Estimates, from a fitted model

# ML-estimated bandgap [eV]; ML-estimated melting point T_m [kelvin]
CsCa0.02Pb0.98CO3F is 4.19 913
K3As2Br9 is 2.48 756
rhombohedral Sn4Te3Se0.9O0.1 (R3m, #160) is 0.37 926
Rb6PtBr6O20 is 3.11 679
Rb2SnBr5.7I0.3 is 2.50 789
K(OSe2)2 is 2.20 563
monoclinic LaO4Sb0.92Ta0.08 (P21/c, #14) is 4.02 1986
CsHgS3Y is 3.17 1305
AsBaS4Sb is 2.18 944
Lu0.75Sm0.25H3 is 2.26 1325
K4PbSe3 is 1.91 1030
AlCsO6Te2 is 4.20 1131
GeSe0.99Te0.01 is 1.13 878
CsAl9(Cd2Se9)2 is 2.98 1402
Ba0.9Sr0.1NbO2N is 1.96 1769
BiCs5Se12Sn4 is 1.68 907
K1.9Rb0.1GeAu2S4 (P-1) is 2.84 947
V2TeO6 is 1.52 1318
Cr2S9Tm2Zn3 is 1.62 1531
Na0.9Li0.1ErO2 is 5.90 2099
Cs0.2Rb1.8O is 2.15 838
AlCd2Se4Tl is 2.03 1093
Sn0.35Te0.15Pb0.85Se0.65 is 0.29 934
trigonal Li2.85S0.15As (P-3c1, #165) is 1.82 1344